These calculated values have been blurred a little, so none is exact

Formula; Symmetry; System; Theory; Remark; Result
wurtzite ZnO; P63mc; nearest-neighbor pair of a V_O vacancy and Li substituting for Zn; approximate HSE06; "a level of Li_Zn(0) may be missing; Li_Zn probably holds its hole too weakly here"; binding energy in the neutral charge state 1.94 eV
4H-SiC; -; complex of substitutional N on the C sublattice and N substituting for C; approximate HSE06; N_C–N_C(+1) may not be converged; energy lowering upon pairing, N_C(+1) + N_C(+1) + e⁻ → N_C–N_C(+1) -0.71 eV
β-Ga2O3; -; Be on Ga's site next to Ti on Ga's site; approximate HSE06; the host may rearrange around Be_Ga–Ti_Ga(+2); ε(+2/+1) above the valence band maximum -0.16 eV
HfO2; -; +3 state of La atom at an interstitial site, monoclinic; approximate HSE06; In r2SCAN a form with the displaced host atom further from the guest, or the host further rearranged, lies up to 0.1 eV below the lowest compact form; migration barrier (along [1 1 0]) 2.05 eV
alpha-quartz SiO2; P3221; P at a site normally held by Si with Zr at a site normally held by Si as its nearest neighbour; approximate HSE06; -; binding energy in the neutral charge state 0.61 eV
monoclinic ZrO2; P21/c; complex of La at a site normally held by Zr and one Ti atom in place of a host Zr atom at nearest-neighbour separation; approximate HSE06; -; transition level above valence band (-1/-2) 4.3 eV
zinc-blende CdTe; -; 1NN complex of In occupying one Cd site with one H atom in an interstitial position; approximate HSE06; -; neutral-state association energy 1.56 eV
wurtzite GaN; -; H interstitial; approximate HSE06; -; transition level above valence band (+1/-1) 2.74 eV
sinoite (Si2N2O); -; C_N-V_N complex; approximate HSE06; C_N–v_N can rearrange into a lower defect; E(+3/+2) − E_VBM -0.15 eV
hexagonal La2O3; -; nearest-neighbour pair of a vacancy left by a missing O atom and the Zr-on-La substitution; approximate HSE06; -; location of ε(-2/-3) above the valence band edge 5.27 eV
rhombohedral perovskite LaAlO3; -; complex of a single Al vacancy and Si on the Al sublattice at nearest-neighbour separation; approximate HSE06; the host may rearrange around Si_Al–v_Al(+1); ε(+1/-2) referenced to the valence band edge 1.54 eV
zinc-blende SiGe; -; one P atom in place of a host Si atom and a single Si vacancy on neighbouring sites, an ordered alloy; approximate HSE06; "P_Si–v_Si(-1) can rearrange into a lower defect; P_Si–v_Si can rearrange into a lower defect"; transition level above valence band (0/-1) 0.36 eV
diamond cubic Si; Fd-3m; Pt_Si-Si_i pair; approximate HSE06; "Pt_Si–Si_i(+1) has rearranged away from the named sites; Pt_Si–Si_i(0) has rearranged away from the named sites"; distance of the +1/0 level below the conduction band 0.85 eV
wurtzite AlN; -; Ge on Al's site next to interstitial N; approximate HSE06; -; energy lowering upon pairing, Ge_Al(+1) + N_i(+1) → Ge_Al–N_i(+2) -0.67 eV
Hf0.5Zr0.5O2 in hafnia's polar orthorhombic form, with Hf and Zr in alternate (001) planes; -; F_O-Sr_Hf pair; approximate HSE06; "the host may rearrange around F_O–Sr_Hf(+2); the host may rearrange around F_O–Sr_Hf(+1)"; +2/+1 charge-state transition energy above the VBM 0.7 eV
zinc-blende GaAs; -; As monovacancy in the first coordination shell of the Cu_Ga substitutional defect; approximate HSE06; -; distance of the +1/-1 level below the conduction band 1.45 eV
BN; F-43m; K_i in charge state +1, zinc-blende; approximate HSE06; -; energy barrier for diffusion (excluding formation) (in all three dimensions) 1.73 eV
zircon (ZrSiO4); -; F substituting for O adjacent to Y substituting for Zr; approximate HSE06; -; binding energy of the neutral pair 6.1 eV
alpha-Al2O3; R-3c; gallium replacing an aluminum atom next to a vacancy on the oxygen site; approximate HSE06; -; thermodynamic charge transition level (-1/-2) from the valence band 8 eV
zinc-blende AlAs; -; substitutional C on the As site with a vacancy left by a missing As atom as its nearest neighbour; approximate HSE06; -; fixed-charge binding energy (q = -2) 0.16 eV
InGaZnO4; P2/m; Sn on Ga's site next to interstitial H, an ordered alloy; approximate HSE06; -; transition level above valence band (+2/0) 3.04 eV
rutile TiO2; -; Mg on Ti's site next to a vacancy of O; approximate HSE06; "sensitive to the host's soft mode; the host may rearrange around Mg_Ti–v_O(+2)"; binding energy of the +2 complex 0.33 eV
2H-WS2; -; N on S's site next to Nb on W's site; approximate HSE06; -; ε(0/-1) − E_V 0.22 eV
bulk 2H-MoS2; -; P_S-P_S pair; approximate HSE06; "P_S–P_S(-1) has its parts in two layers; P_S–P_S(-2) has its parts in two layers"; transition level above valence band (-1/-2) 0.26 eV